Estimated by a model fitted to DFT

film of Ti<sub>2</sub>InN(10-10) on Os(0001)
functional: ML-predicted r²SCAN+rVV10
work of interfacial separation: 2.71 J/m^2

film of cubic La(100) on LaNbO<sub>4</sub>(110)
functional: ML-predicted r²SCAN+rVV10
remark: this method failed a lab check: work of separation
work of interfacial separation: 1.23 J/m^2

film of NdSe(100) on PdCoO<sub>2</sub>(0001)
functional: ML-predicted r²SCAN+rVV10
work of interfacial separation: 3.83 J/m^2

I-43d Y2C3(100) on Fm-3m Ca(100)
functional: ML-predicted r²SCAN+rVV10
work of interfacial separation: 1.7 J/m^2

film of Cr<sub>3</sub>Si(110) on Cu<sub>2</sub>SnS<sub>3</sub>(010)
functional: ML-predicted r²SCAN+rVV10
remark: this method failed a lab check: work of separation
work of interfacial separation: 3.66 J/m^2

film of Ta<sub>2</sub>GaC(0001) on TiB<sub>2</sub>(0001)
functional: ML-predicted r²SCAN+rVV10
work of interfacial separation: 7.76 J/m^2

film of Mg(10-11) on FeNi(001)
functional: ML-predicted r²SCAN+rVV10
work of interfacial separation: 2.42 J/m^2

Pm-3m TiRe(111) on I41/amd MoB(001)
functional: ML-predicted r²SCAN+rVV10
work of interfacial separation: 5 J/m^2

Fm-3m CdF2(111) on F-43m ZnS(111)A
functional: ML-predicted r²SCAN+rVV10
work of interfacial separation: 1.03 J/m^2

film of Hf<sub>3</sub>AlN(001) on AuSn(0001)
functional: ML-predicted r²SCAN+rVV10
work of interfacial separation: 2.99 J/m^2

film of TaB(111) on RuGa<sub>2</sub>(010)
functional: ML-predicted r²SCAN+rVV10
remark: this method failed a lab check: work of separation
work of interfacial separation: 3.44 J/m^2

film of YGa<sub>2</sub>(0001) on Nb<sub>3</sub>Te(111)
functional: ML-predicted r²SCAN+rVV10
work of interfacial separation: 3.54 J/m^2

P6/mmm SrPd5(11-21) on R-3m LiPb(11-20)
functional: ML-predicted r²SCAN+rVV10
work of interfacial separation: 2.09 J/m^2

film of BaAg<sub>2</sub>(011) on ZnCr<sub>2</sub>O<sub>4</sub>(111)
functional: ML-predicted r²SCAN+rVV10
remark: this method failed a lab check: work of separation
work of interfacial separation: 1.8 J/m^2

film of TiAlN<sub>2</sub>(110) [rock salt (100)] on YCu<sub>5</sub>(0001)
functional: ML-predicted r²SCAN+rVV10
work of interfacial separation: 1.8 J/m^2

film of CuSe<sub>2</sub>(010) on CoSn(0001)
functional: ML-predicted r²SCAN+rVV10
work of interfacial separation: 2.11 J/m^2

film of Nb<sub>3</sub>Au(110) on Pd<sub>2</sub>B(101)
functional: ML-predicted r²SCAN+rVV10
work of interfacial separation: 4.09 J/m^2

Imma BaAg2(011) on Pnnm PtGe2(010)
functional: ML-predicted r²SCAN+rVV10
work of interfacial separation: 1.51 J/m^2

P63/mmc Ti2AlN(0001) on Fm-3m Ir(110)
functional: ML-predicted r²SCAN+rVV10
work of interfacial separation: 6.35 J/m^2

I4/mmm WSi2(110) on F-43m ZnSe(111)B
functional: ML-predicted r²SCAN+rVV10
remark: this method failed a lab check: work of separation
work of interfacial separation: 1.21 J/m^2

P63/mmc Os(10-10) on Fm-3m GeTe(100)
functional: ML-predicted r²SCAN+rVV10
remark: this method failed a lab check: work of separation
work of interfacial separation: 2.87 J/m^2

Pnma PtSi(101) on Fddd TiSi2(001)
functional: ML-predicted r²SCAN+rVV10
work of interfacial separation: 3.22 J/m^2

film of Cu<sub>2</sub>CdGeTe<sub>4</sub>(103) on NaRhO<sub>2</sub>(0001)
functional: ML-predicted r²SCAN+rVV10
work of interfacial separation: 0.85 J/m^2

film of V(110) on LaScO<sub>3</sub>(100)
functional: ML-predicted r²SCAN+rVV10
remark: this method failed a lab check: work of separation
work of interfacial separation: 2.58 J/m^2

Cmcm SrSn(111) on Fm-3m CaF2(111)
functional: ML-predicted r²SCAN+rVV10
remark: this method failed a lab check: work of separation
work of interfacial separation: 0.35 J/m^2

film of hexagonal MoS<sub>2</sub>(0001) on Be<sub>2</sub>C(111)
functional: ML-predicted r²SCAN+rVV10
work of interfacial separation: 0.97 J/m^2

I4/mcm Ta5Si3(110) on Pmmn TaNi3(100)
functional: ML-predicted r²SCAN+rVV10
work of interfacial separation: 4.54 J/m^2

Im-3m Cs(100) on R-3m NaHoS2(10-14)
functional: ML-predicted r²SCAN+rVV10
remark: this method failed a lab check: work of separation
work of interfacial separation: 0.58 J/m^2

film of IrO<sub>2</sub>(100) on LaRh<sub>2</sub>(110)
functional: ML-predicted r²SCAN+rVV10
work of interfacial separation: 4.02 J/m^2

C2/m Zn2V2O7(021) on P-4m2 InGaSb2(100) [zincblende (110)]
functional: ML-predicted r²SCAN+rVV10
work of interfacial separation: 0.7 J/m^2

film of FePd(101) on Ti<sub>8</sub>C<sub>5</sub>(01-15)
functional: ML-predicted r²SCAN+rVV10
work of interfacial separation: 3.27 J/m^2

film of Ni<sub>3</sub>Se<sub>2</sub>(10-11) on Ba<sub>3</sub>As<sub>2</sub>O<sub>8</sub>(0001)
functional: ML-predicted r²SCAN+rVV10
remark: this method failed a lab check: work of separation
work of interfacial separation: 0.32 J/m^2